Machine-learning estimates, not calculations

the HfSi2(111)–Cu(111) interface was studied in ML-predicted r2SCAN+rVV10 (remark: this method has passed no lab check, and failed one on pairs that react), where its work of separation equals 3.01 J/m².
V2C(110) (Pbcn) covered by CaAg(111) (Cmcm) was studied in ML-predicted r2SCAN+rVV10, where its work of separation equals 2.15 J/m².
CoAl(110) (Pm-3m) covered by LaMg(100) (Pm-3m) was studied in ML-predicted r2SCAN+rVV10, where its work of separation equals 2.93 J/m².
Within ML-predicted r2SCAN+rVV10, Pm-3m Pd3Sn(111) on Fd-3m LaPt2(111) is found to have a work of separation of 2.94 J/m².
Pn-3m SiC2N4(111) on P-3m1 CaMg2Sb2(0001) was studied in ML-predicted r2SCAN+rVV10, where its work of separation equals 1.14 J/m².
Within ML-predicted r2SCAN+rVV10, Ga2Se3(010) (Cc) covered by Co3O4(100) (Fd-3m) is found to have a work of separation of 1.57 J/m².
Within ML-predicted r2SCAN+rVV10, InGaSb2(100) (P-4m2) [zincblende (110)] covered by HoHg(110) (Pm-3m) (remark: this method failed a lab check: work of separation) is found to have a work of separation of 1.63 J/m².
Ni2Ge(101) (Pnma) covered by Mo2N(100) (I41/amd) was studied in ML-predicted r2SCAN+rVV10, where its work of separation equals 3.7 J/m².